Machine-learning estimates, not calculations

ML-estimated HSE06 predicts that K substituting for Si next to a vacancy on the O site in hafnon, HfSiO4 has an energy lowering upon pairing, K_Si(0) + v_O(+2) → K_Si–v_O(+2) of 3.67 eV.
ML-HSE06 predicts that substitutional Mg on the Ga sublattice beside substitutional Ge on the Ga sublattice in InGaZnO4 in P2/m (an ordered alloy) has a neutral complex dissociation energy of 3.01 eV.
surrogate HSE06 predicts that a complex of a C_Si substitution and a Li atom at an interstitial site in low quartz (SiO2) has a binding energy (positive if they attract) (C_Si(0) + Li_i(+1) → C_Si–Li_i(+1)) of 0.23 eV.
ML-HSE06 gives the Co interstitial immediately neighbouring an extra Cu atom between lattice sites in m-ZrO2 a binding energy of the complex formed via Co_i(+2) + Cu_i(+2) → Co_i–Cu_i(+4) of -0.51 eV.